La3TaO7 [Cmcm] was studied in ML-r2SCAN meta-GGA, where its predicted volume deformation potential of the band gap a_V equals 1.17 eV.